{"formula": "orthorhombic Ba2MgCl6", "sg": "P2_12_12_1", "xc": "ML-r2SCAN+rVV10 shifted to the HSE06 gap", "optical absorption edge at 10 μm⁻¹ (direct transitions only) [eV]": 7.31}